Compound	Space group	Theory	Solar absorptance αs (opaque) [%]
SrPd2Sb	R-3m, No. 166	ML-r²SCAN	44.9
V6InAl	Pm-3	ML-r²SCAN	43.3
Pt2PdCu	P4/mmm	ML-r²SCAN	23.9
Ba2PtBi	P4/mmm, No. 123	ML-r2SCAN+rVV10	51.4
La3Mg6Bi4N4	P3m1	ML-r²SCAN	64.3
Zn5Ga6Al	C2/m, No. 12	ML-r²SCAN	16.3
InSc4N3	P63/mmc, No. 194	ML-r²SCAN	53.3
Sr2Y3Ru2	C2/m, No. 12	ML-r²SCAN	46.2
Sm3MgGa3Cu2	P63/mmc, No. 194	ML-r²SCAN	43.5
Ir3ZnGa2	P4/mmm, No. 123	ML-r²SCAN	45.4
Hf2TiNb4Sn2B7	P-3m1	ML-r²SCAN	44.3
La3Pt2Au2Ge4	Immm, No. 71	ML-r²SCAN	49.3